In place of calculations or measurements, all entries below give a machine-learned model's estimate of what the named method would yield. Some random noise has been added.

Q: What is the surrogate DFT-r2SCAN interfacial dopant segregation energy for an extra Pt atom between lattice sites at the interface between Yb (fcc) and Si(111) (remark: an idealized interface)? A: -3.4 eV.
As for Zr at an interstitial site at the junction of La3In and Si(100) (remark: an idealized interface), the best-site segregation energy (interface minus semiconductor interior) with surrogate DFT-r2SCAN comes out at about -1.9 eV.
System: substitutional Sb at the Yb3Si5/SiGe(100) interface (remark: an idealized interface); functional: surrogate DFT-r2SCAN; segregation energy (final minus initial energy as the dopant leaves the semiconductor interior for the best interface site): about -0.8 eV.
Modelling an interface between IrSi and SiGe(100) containing the C_i defect (remark: an idealized interface) with surrogate DFT-r2SCAN, one finds that the interfacial segregation energy (energy at the preferred interface site, taking the semiconductor interior as zero) is -2.9 eV.
Evaluating the interface segregation energy for PdGe on Si(100) with an extra Cl atom between lattice sites at the interface (remark: an idealized interface) with surrogate DFT-r2SCAN gives about -1.7 eV.
In the case of a single S atom replacing Si at an interface site in the Pd2Ge/Si(111) stack (remark: an idealized interface), the minimum segregation energy (interface minus semiconductor interior, at the most favourable site) from surrogate DFT-r2SCAN is about -1.2 eV.
[surrogate DFT-r2SCAN] The segregation energy (dopant energy at the best interface site minus that inside the semiconductor) for the Ta interstitial located at the Si(111)/Yb (fcc) boundary (remark: an idealized interface) is about -1.8 eV.
If surrogate DFT-r2SCAN is used for W on SiGe(110) with N at an interstitial site at the interface (remark: an idealized interface), the resulting segregation energy (negative when the best interface site is more stable than a site inside the semiconductor) is -1.8 eV.
For an interface between CaSi (CrB type) and Ge(100) containing interstitial F (remark: an idealized interface), the segregation energy (minimum dopant energy over interface sites minus its energy within the semiconductor) at the surrogate DFT-r2SCAN level of theory is -1.9 eV.
Result for a single Co interstitial at the boundary between SiGe(100) and a film of Pd3Pb (remark: an idealized interface), surrogate DFT-r2SCAN level, segregation energy (dopant energy at the best interface site minus that inside the semiconductor): -1.8 eV.
Our surrogate DFT-r2SCAN estimate of the best-site segregation energy for Lu3Si5 on Ge(110) with the Fe_i defect at the interface (remark: an idealized interface) is about -2.9 eV.
The dopant segregation energy for the Sn-on-Ge substitution in the interfacial region of NiGe/Ge(111) (remark: an idealized interface), according to surrogate DFT-r2SCAN, is -0.3 eV.
Result for substitutional Be on the Si site at the Si(110) face beneath a layer of Nb3Sn (remark: an idealized interface), surrogate DFT-r2SCAN level, segregation energy (dopant energy at the best interface site minus that inside the semiconductor): -2.3 eV.
Property: minimum segregation energy (interface minus semiconductor interior, at the most favourable site); system: C substituting for Ge at the interface of OsB2 on Ge(100) (remark: an idealized interface); surrogate DFT-r2SCAN value: -0.2 eV.
The interfacial dopant segregation energy for Ga on the Si sublattice at the Si(111) face beneath a layer of PtGa2 (fluorite type) (remark: an idealized interface), according to surrogate DFT-r2SCAN, is -1.1 eV.
